orthorhombic CaCo₄O₅ (#59) was studied in ML-r2SCAN+U, where its shear elastic modulus equals 58 GPa.